Estimates, from a fitted model

# ML-estimated melting point [K]; ML-estimated volume per atom [Å³]; ML-estimated rigidity [gigapascals]; ML-estimated Young modulus [GPa]; ML-estimated α_L [10⁻⁶/K]
PTe | 704 26.3 15.9 40.6 18
Er2OS2 | 1968 18.93 47.6 123 10
BaHo2Ge2O8 | 1959 14.85 45.4 119 7.3
InPd4 | 1600 15.50 52 147 13
Pb2Os | 1096 22.4 32.5 87 14
ScSeI | 1475 30.4 16.1 40.0 17
Cd2SnSe4 | 1098 28.2 14.7 38.2 9
ClF | 176 20.0 4.94 12.8 43
TaZr3Ni2 | 1531 17.76 36.5 104 9
Li2Y4PrSi10 | 1565 19.01 53 129 13
SrIn2(SiO4)2 | 1902 13.16 45.8 121 7.3
Sc6CuS10 | 1756 20.3 35.1 91 10
Rb5Hg7 | 489 37.0 4.21 11.2 44
S1.9O0.1Ir0.67 | 1401 16.53 72 175 9
Ge3C5 | 1960 10.46 194 435 3.3
FeO6STa | 1323 12.85 42.2 108 6.8
K0.36Rb0.64Cl | 921 34.2 8.3 21.0 38
Tm26Al9Ru8 | 1363 23.1 37.0 97 12
LuCo | 1609 17.85 48.2 124 10
YZr | 1683 27.8 28.8 74 8
NaSr3C2O7F3 | 1325 13.43 28.9 71 22
CoI3 | 564 33.9 8.1 21.3 29
LiSnI3 | 585 35.5 7.7 19.5 31
Nb3Sb0.6Sn0.4 | 2001 18.49 74 203 9
AuI3 | 504 37.5 6.9 18.5 35
In2Pd | 1073 20.9 29.2 80 15
NiSbRh2 | 1577 14.15 65 176 13
Hf11Fe10 | 2018 15.83 90 229 7.4
Sc2Ni3Se2 | 1508 15.82 45.4 121 15
K3Ca3Bi2OF13 | 1112 15.39 24.2 61 22
KCdI3 | 640 38.1 7.4 19.3 31
Ti3Si2 | 2410 15.41 102 253 10